Estimated by a model fitted to DFT

compound; method; remark; work of separation [J/m²]
Nb₂Se₃(101̄) deposited on Sr₂Nb₂O₇(010); ML-estimated r2SCAN+rVV10; this method failed a lab check: work of separation; 0.3
I4/mmm NbGa3(001) on Fm-3m NbC(100); ML-estimated r2SCAN+rVV10; -; 2.3